Ni(100)/ZnGa2O4(100) / ML-r2SCAN+rVV10 / interfacial dipole -0.65 eV
Ca2AsI(0001)/CuInS2(101) / ML-r2SCAN+rVV10 / interfacial dipole -0.60 eV
P63/mmc InSe(0001) on P-1 Ca2V2O7(101) / ML-r2SCAN+rVV10 / interfacial dipole 0.11 eV
BaO(100)/AlP(110) / ML-r2SCAN+rVV10 / interfacial dipole -2.82 eV
LiAlGe(110)/Sr4P2O(101) / ML-r2SCAN+rVV10 / interfacial dipole 2.22 eV
F-43m BAs(110) on P42/mnm TiO2(100) / ML-r2SCAN+rVV10 / interfacial dipole -0.33 eV
Pm-3m Ca3SnO(100) on Pnma AlO2H(100) / ML-r2SCAN+rVV10 / interfacial dipole 0.31 eV
Fm-3m CaF2(111) on Fm-3m UN2(110) / ML-r2SCAN+rVV10 / interfacial dipole 0.17 eV
Fm-3m KBr(100) on Fm-3m CaF2(111) / ML-r2SCAN+rVV10 / interfacial dipole -0.35 eV
MgAl2C2(10-11)/AlInN2(010) [wurtzite (10-10)] / ML-r2SCAN+rVV10 / interfacial dipole -0.42 eV
Fm-3m NaF(100) on C2/c SrGa4O7(110) / ML-r2SCAN+rVV10 / interfacial dipole -1.50 eV
Fd-3m C(111) on I4/mmm Cs2HgO2(001) / ML-r2SCAN+rVV10 / interfacial dipole 2.48 eV
Fm-3m Al(111) on P-4m2 InGaP2(100) [zincblende (110)], fit 2 / ML-r2SCAN+rVV10 / interfacial dipole -0.53 eV
Rh2P(110)/BeSe(110) / ML-r2SCAN+rVV10 / interfacial dipole 0.13 eV
P-3m1 MgCl2(0001) on Cmcm Al2TiO5(011) / ML-r2SCAN+rVV10 / interfacial dipole -0.14 eV
MgBr2(0001)/ZnF2(101), coincidence cell 3 / ML-r2SCAN+rVV10 / interfacial dipole -0.25 eV
KCl(100)/WSe2(0001) / ML-r2SCAN+rVV10 / interfacial dipole -0.16 eV
Bi4Te3(10-11)/Fe2O3(01-12) / ML-r2SCAN+rVV10 / interfacial dipole -0.28 eV
trigonal La2O3(0001)/AgCoO2(10-10) / ML-r2SCAN+rVV10 / interfacial dipole -0.79 eV
BaSnO3(100)/SnTe(100) / ML-r2SCAN+rVV10 / interfacial dipole -0.43 eV
Pd7Se4(010)/Ba2ZrS4(001) / ML-r2SCAN+rVV10 / interfacial dipole 1.52 eV
TaRu(111)/Cu2O(111) / ML-r2SCAN+rVV10 / interfacial dipole 0.02 eV
LuPO4(110)/LiO(0001) / ML-r2SCAN+rVV10 / interfacial dipole 1.86 eV
LiH(100)/LaYO3(001) / ML-r2SCAN+rVV10 / interfacial dipole 0.13 eV
LuS(100)/InAlAs2(100) (P-4m2) [zincblende (110)] / ML-r2SCAN+rVV10 / interfacial dipole -2.21 eV
C2 Ni5Ge3(100) on Imma Zn2SnO4(001) [spinel (100)], fit 2 / ML-r2SCAN+rVV10 / interfacial dipole 0.35 eV
Ba2NF(0001)/AlPO4(10-10) / ML-r2SCAN+rVV10 / interfacial dipole -1.65 eV
Cr2O3(0001)/YOF(0001) / ML-r2SCAN+rVV10 / interfacial dipole 0.22 eV
ZnGa2O4(110)/BaZrO3(100) / ML-r2SCAN+rVV10 / interfacial dipole 1.31 eV
Cu2CdGeTe4(103)/CuInSe2(110) / ML-r2SCAN+rVV10 / interfacial dipole -0.09 eV
La2O2S(0001)/SrTiO3(110) / ML-r2SCAN+rVV10 / interfacial dipole -0.57 eV
CrN(100)/6H SiC(10-10) / ML-r2SCAN+rVV10 / interfacial dipole -1.27 eV